These calculated values have been blurred a little, so none is exact

At the approximate hybrid DFT (HSE06) level, Mg on Hf's site next to Sn on Hf's site in monoclinic HfO2 [P21/c] (remark: the host may rearrange around Mg_Hf–Sn_Hf(+1); a lower state of Mg_Hf–Sn_Hf(+1) may be missing) shows a trap level E$_{t}$ − E$_{v}$ (0/1+) of 0.17 eV.